Surrogate-model predictions for materials that may not exist (not calculations):

Be₂IrLi₄N₂Ru (P4mm)
functional: ML-r2SCAN meta-GGA
interband ε2 (0.75 eV): 24.3

film of CsAu(110) (Pm3̄m) on Ca₄Al₆O₁₃(100) (I4̄3m), lattice match 2
functional: ML-r2SCAN+rVV10
shortest distance across: 2.56 Å